Properties predicted by machine learning for possibly hypothetical materials (not calculations):

ML-DFT (r2SCAN) run on K3Sb4O10(BO3) in P-1 finished: effective mass of electrons = 0.47 m0